Estimated by a model fitted to DFT

baddeleyite-type hafnium dioxide, vacancy on the Hf sublattice neighboring Mn at an interstitial site | ML-hybrid DFT (HSE06) | binding energy (positive if they attract) (Fermi level at the host's own trapped hole's level) 1.78 eV
α-aluminium oxide, F-for-O substitution neighboring a Sn-for-Al substitution | ML-predicted hybrid DFT (HSE06) | binding energy (positive if they attract) (between neutral defects) 3.73 eV
hexagonal gallium(III) nitride, La-for-Ga substitution neighboring an Y-for-Ga substitution | estimated hybrid DFT (HSE06) | binding energy (positive if they attract) (between neutral defects) -0.05 eV
α-quartz silicon dioxide (P3_221), Na-for-Si substitution neighboring interstitial Si | ML-predicted hybrid DFT (HSE06) | binding energy (positive if they attract) (Na_Si(-3) + Si_i(+1) → Na_Si–Si_i(-2)) 4.15 eV
4H-carborundum (P6_3mc), Pd-for-C substitution neighboring a Sn-for-C substitution | estimated hybrid DFT (HSE06) | binding energy (positive if they attract) (Pd_C(+1) + Sn_C(0) → Pd_C–Sn_C(+1)) 0.49 eV